Estimates, from a fitted model

For each compound: ML-estimated formation enthalpy [eV/atom]; ML-estimated mean atomic volume [Å³]
PoS2: -0.05 26
Ga3Np3S3Se5: -1.4 24
ThSeS: -2.1 24
ThN6: -0.09 14.8
Rb2ThGa3F15: -3.3 14.5
ThMg2Co9: -0.10 13.9
U3Ge: -0.25 21
PaF5: -3.9 15.4